According to ML-r2SCAN+rVV10, tetragonal Cu₂ZnGeSe₄ (101) on an orthorhombic MgGeN₂ (100) substrate (remark: this method failed a lab check) has a W_sep of 1.29 J m-2.
According to ML-r2SCAN+rVV10, ML TiS₃ supported on Zn (0001) has an unrelaxed W_sep of 0.50 J m-2.